Surrogate-model predictions

Crystal	Space group	System	Theory	Remark	Result
monoclinic zirconium(IV) oxide	P2$_{1}$/c, #14	interstitial aluminum (Al$_\text{i}$) diffusion, +3 charge state	ML-estimated r²SCAN	-	migration barrier 2.25 eV
red copper oxide	Pn$\bar{3}$m, #224	vacancy–gallium complex (V$_\text{O}$–Ga$_\text{Cu}$)	ML-predicted HSE	shallow levels aren't counted	double donor level (+2/+1) above E$_{v}$ 0.67 eV
orthorhombic disilicon dinitride oxide	Cmc2$_{1}$, #36	interstitial manganese (Mn$_\text{i}$) diffusion, neutral	surrogate r²SCAN	-	migration barrier 0.46 eV
anatase TiO2	I41/amd	vacancy of Ti next to interstitial Co	ML-predicted HSE	-	pairing energy (positive means attraction) for Fermi level at the conduction band minimum 1.21 eV
hexagonal gallium mononitride	-	hydrogen–carbon complex (H$_\text{i}$–C$_\text{i}$)	estimated HSE	-	pairing energy (positive means attraction) for Fermi level at the conduction band minimum 1.71 eV
SiC	P63mc	In migration by the vacancy mechanism, 4H, on Si's site, paired with a vacancy of Si, charge +3	ML-HSE	-	migration barrier 5.76 eV
ZnS	F-43m	Mo migration by the interstitial mechanism, zinc-blende, charge +2	estimated r²SCAN	-	migration barrier 1.05 eV
molybdenite (moly disulfide)	P6$_{3}$/mmc, #194	phosphorus–hafnium complex (P$_\text{S}$–Hf$_\text{Mo}$)	surrogate HSE	shallow levels aren't counted	acceptor level (0/-1) above E$_{v}$ 0.24 eV
2H-tungsten(IV) selenide	-	beryllium–tin complex (Be$_\text{i}$–Sn$_\text{W}$)	ML-predicted HSE	-	pairing energy (positive means attraction) for Sn$_\text{W}^{-2}$ + Be$_\text{i}^{+2}$ → (Sn$_\text{W}$-Be$_\text{i}$)$^{0}$ 1.95 eV
low quartz (silicon(IV) oxide)	-	zirconium–barium complex (Zr$_\text{Si}$–Ba$_\text{Si}$)	ML-HSE	shallow levels aren't counted	acceptor level (0/-1) below E$_{c}$ 4.8 eV
wurtzite beryllium monoxide	P6$_{3}$mc, #186	interstitial indium (In$_\text{i}$) diffusion, +1 charge state	ML-estimated HSE	-	migration barrier 1.08 eV
2H-tungsten(IV) sulfide	P6$_{3}$/mmc, #194	scandium–rhenium complex (Sc$_\text{W}$–Re$_\text{W}$)	ML-estimated HSE	-	pairing energy (positive means attraction) for Fermi level at the conduction band minimum 0.56 eV
cubic BAs	F-43m	As on B's site next to Fe on B's site	estimated HSE	shallow levels aren't counted	donor level (+1/0) above E$_{v}$ 1.25 eV
zinc-blende ZnTe	F$\bar{4}$3m, #216	diffusion of zinc-site magnesium via zinc vacancies, -2 charge state	estimated r²SCAN	-	migration barrier 1.28 eV
LiTaO3	R3c	Au migration by the interstitial mechanism, rhombohedral, charge -1	surrogate r²SCAN	-	migration barrier 1.12 eV
diamond cubic elemental silicon	Fd$\bar{3}$m, #227	zinc–antimony complex (Zn$_\text{Si}$–Sb$_\text{Si}$)	ML-predicted HSE	-	pairing energy (positive means attraction) for Sb$_\text{Si}^{+1}$ + Zn$_\text{Si}^{-2}$ → (Sb$_\text{Si}$-Zn$_\text{Si}$)$^{-1}$ 1.2 eV